# Learned estimates of DFT results for real and hypothetical materials (not simulated directly)

formula & space group & case & functional & remark & result \\
\hline
Cs1 Rb1 S3 Ti1 & No. 12 & - & ML-HSE06 hybrid DFT & - & predicted energy gap 2.8 eV \\
R-3m KPrS2(0001) on I-42m Ag2BaGeS4(001) & - & - & ML-r2SCAN+rVV10 with HSE06 band edges & 4f levels left out & valence band discontinuity ΔEv (positive if higher in the film) 1.1 eV \\
amorphous silicon boron bismuth oxynitride (B/(Si+B+Bi) = 0.35, Bi/(Si+B+Bi) = 0.28, N/(N+O) = 0.12) & - & - & ML-r2SCAN meta-GGA & a learned potential made the glass & low-frequency dielectric constant 9 \\
amorphous Sb20Ge26S54 & - & - & ML-HSE06 hybrid DFT & a learned potential made the glass & predicted band gap (tail states excluded) 2.2 eV \\
Lu0.5Zr0.5O1.5N0.17 on top of GaN & - & - & ML-r2SCAN with hybrid band edges & a learned potential made the glass; this method failed a lab check & conduction band discontinuity ΔEc (positive if higher in the insulator) 1.3 eV \\
β-LiAsSe2 & - & lithium antisite on the arsenic site, in the growth that favours it most & ML-r2SCAN with HSE06 band edges & further charges may be stable & ΔHf (EF = E_VBM + Eg/2) 0.8 eV \\
Al3 C4 Cr5 Sc6 & No. 12 & (001) surface & ML-r2SCAN meta-GGA & - & surface energy per unit area 1.7 J m⁻² \\
Al0.5625Ga0.4375As0.4375P0.5625/GaAs0.5625P0.4375 on Ge(110) & - & - & ML-HSE06+SOC & this method failed a lab check & conduction band discontinuity ΔEc (positive if higher in the second layer) 0.0 eV \\
monoclinic double perovskite Sr2MnTeO6 & - & - & ML-r2SCAN+U & - & valence-band hole effective mass 1.5 m₀ \\
junction between Zn0.25Mg0.75S0.4375Te0.5625 and Al0.625In0.375As grown on GaSb(001) & - & - & ML-HSE06+SOC & this method failed a lab check & valence band discontinuity ΔEv (positive if higher in the first layer) -0.7 eV \\
a-As0.07Sb0.61Se0.08S0.24 & - & - & ML-r2SCAN+rVV10 & a learned potential made the glass & tensile modulus 27 GPa \\
junction between InAs and In0.1875Al0.8125As0.5Sb0.5 grown on Zn0.625Cd0.375Se(001) & - & - & ML-HSE06+SOC & this method failed a lab check & conduction band discontinuity ΔEc (positive if higher in the second layer) 1.0 eV \\
Cu2InAlTe4 & I-4 & As on In's site & ML-DD-RSH-CAM & further charges may be stable & transition level ε(0/1+) measured from the VBM 0.5 eV \\
Nb2Se3/CdZnTe2(110) & - & - & ML-r2SCAN meta-GGA & - & interfacial energy per unit area (γ_int) 0.6 J m⁻² \\
O4 Sn2 Ti1 & No. 154 & neutral oxygen vacancy, O-rich & ML-r2SCAN+rVV10 & - & E_form 4.8 eV \\
Ga1 Mg2 Mn1 Se4 & No. 82 & (102) surface & ML-r2SCAN+rVV10 & - & surface energy per unit area 0.6 J m⁻² \\
Hf21SiNi7Mo14As21 & P3m1 & (11-20) surface & ML-r2SCAN meta-GGA & - & surface energy per unit area 2.0 J m⁻² \\
SnZr/SiO2 stack & - & - & ML-r2SCAN meta-GGA & a learned potential made the glass; this method failed a lab check & effective gate work function φm,eff 4.2 eV \\
Hf4 In2 N1 Ta1 & No. 164 & - & ML-r2SCAN meta-GGA & - & plasma frequency 3.4 eV \\
Ag3 Ce2 Li1 O6 & No. 12 & (100) surface & ML-r2SCAN meta-GGA & - & IP 5.3 eV \\
1T'-MoTe2(001)/La2Si2O7(011) & - & - & ML-r2SCAN+rVV10 with HSE06 band edges & this method failed a lab check & Ec − EF at the interface 5.4 eV \\
Cd2 Cs4 Pb1 Sn1 & No. 38 & - & ML-r2SCAN meta-GGA & - & conduction-band effective mass 0.6 m₀ \\
a-W0.44Si0.4N0.16 & - & - & ML-r2SCAN meta-GGA & a learned potential made the glass & formation energy relative to the pure elements 0.0 eV atom⁻¹ \\
As2 Ba1 Mg2 & No. 164 & substitutional carbon impurity at the arsenic site & ML-HSE06 hybrid DFT & further charges may be stable & transition level ε(1−/0) measured from the VBM 0.6 eV \\